Surrogate-model predictions

TaC(100) on an Ag(111) substrate by estimated r2SCAN+rVV10 → work of separation 1.72 J/m²
Sr(111) coating on C-ended antiperovskite-type Ti3AlC(001) by estimated r2SCAN+rVV10 (remark: this method has passed no lab check, and failed one on pairs that react) → work of separation 1.44 J/m²
monoclinic Al2O3(100) on a CuScO2(11-20) substrate by estimated r2SCAN+rVV10 → work of separation 1.09 J/m²
ZrTe(10-11) on an As(0001) substrate by estimated r2SCAN+rVV10 → work of separation 1.44 J/m²